Values estimated by a neural network for real and hypothetical materials (not calculations)

We ran an ML model of a dielectric-dependent hybrid with spin–orbit coupling on the PbTiO3/Sr0.5Pb0.5TiO3 heterojunction on Sr0.5Ca0.5ZrO3(001) (remark: this method failed a lab check) and found that its valence band offset (first layer relative to the second layer) is 0.15 eV.
We ran an ML model of a dielectric-dependent hybrid with spin–orbit coupling on the β-(Al0.75Ga0.25)2O3/β-(Al0.625Ga0.375)2O3 heterojunction on β-Ga2O3(010) (remark: this method failed a lab check) and found that its valence band offset (first layer relative to the second layer) is -0.06 eV.
We ran an ML model of a dielectric-dependent hybrid with spin–orbit coupling on the KTa0.5Sb0.5O3/KNb0.5Sb0.5O3 heterojunction on La0.5Y0.5ScO3(001) (remark: this method failed a lab check) and found that its valence band offset (first layer relative to the second layer) is -0.14 eV.
When the Ba0.5Ca0.5Hf0.25Sn0.75O3/BaSnO3 heterojunction on PbHfO3(001) is calculated with an ML model of a dielectric-dependent hybrid with spin–orbit coupling (remark: this method failed a lab check), the valence band offset (first layer relative to the second layer) is -0.07 eV.
When the β-Al0.75In0.25GaO3/β-AlGaO3 heterojunction on β-Ga2O3(010) is calculated with an ML model of a dielectric-dependent hybrid with spin–orbit coupling (remark: this method failed a lab check), the valence band offset (first layer relative to the second layer) is 0.02 eV.
We ran an ML model of a dielectric-dependent hybrid with spin–orbit coupling on the Na0.5Ag0.5NbO3/PbSnO3 heterojunction on Sr0.5Pb0.5HfO3(001) (remark: this method failed a lab check) and found that its valence band offset (first layer relative to the second layer) is 0.10 eV.
When the SrZrO3/Sr0.5Pb0.5HfO3 heterojunction on LaScO3(001) is calculated with an ML model of a dielectric-dependent hybrid with spin–orbit coupling (remark: this method failed a lab check), the valence band offset (first layer relative to the second layer) is -1.28 eV.
We ran an ML model of a dielectric-dependent hybrid with spin–orbit coupling on the BaHf0.25Ge0.75O3/YGa0.25Lu0.75O3 heterojunction on PrScO3(001) (remark: this method failed a lab check) and found that its valence band offset (first layer relative to the second layer) is -0.47 eV.
When the SrTiO3/AgTaO3 heterojunction on SrTiO3(001) is calculated with an ML model of a dielectric-dependent hybrid with spin–orbit coupling (remark: this method failed a lab check), the valence band offset (first layer relative to the second layer) is -0.30 eV.
When the β-Al0.75In0.5Ga0.75O3/β-Al1.25In0.25Ga0.5O3 heterojunction on β-Al0.75Ga1.25O3(010) is calculated with an ML model of a dielectric-dependent hybrid with spin–orbit coupling (remark: this method failed a lab check), the valence band offset (first layer relative to the second layer) is 0.23 eV.
We ran an ML model of a dielectric-dependent hybrid with spin–orbit coupling on the β-(Al0.75In0.25)2O3/β-(Al0.625Ga0.375)2O3 heterojunction on β-Ga2O3(010) (remark: this method failed a lab check) and found that its valence band offset (first layer relative to the second layer) is -0.19 eV.
When the K0.5Na0.5Ta0.25Nb0.75O3/BiScO3 heterojunction on K0.5Na0.5Ta0.25Nb0.75O3(001) is calculated with an ML model of a dielectric-dependent hybrid with spin–orbit coupling (remark: this method failed a lab check), the valence band offset (first layer relative to the second layer) is -0.84 eV.
We ran an ML model of a dielectric-dependent hybrid with spin–orbit coupling on KSbO3/KNbO3 on SrSnO3(001) (remark: this method failed a lab check) and found that its valence band offset (first layer relative to the second layer) is -0.29 eV.
When the K0.5Ag0.5Ta0.5Nb0.5O3/BaSnO3 heterojunction on PbTiO3(001) is calculated with an ML model of a dielectric-dependent hybrid with spin–orbit coupling (remark: this method failed a lab check), the valence band offset (first layer relative to the second layer) is 0.83 eV.
We ran an ML model of a dielectric-dependent hybrid with spin–orbit coupling on PbTiO3/KNbO3 on KTa0.75Nb0.25O3(001) (remark: this method failed a lab check) and found that its valence band offset (first layer relative to the second layer) is 0.97 eV.
We ran an ML model of a dielectric-dependent hybrid with spin–orbit coupling on SrZr0.25Hf0.75O3/LaScO3 on KTaO3(001) (remark: this method failed a lab check) and found that its valence band offset (first layer relative to the second layer) is -0.56 eV.